# Learned estimates of DFT results for known or invented materials (not calculations)

ML-r2SCAN+rVV10 predicts that Al1 B1 S3 in Cmc2_1, no. 36 has a mean electron mass of 0.6 electron masses.
ML-DFT-r2SCAN predicts that the Co1 Mn2 O2 Sn1 (0001) surface in P-3m1, no. 164 has a work function of 4.7 eV.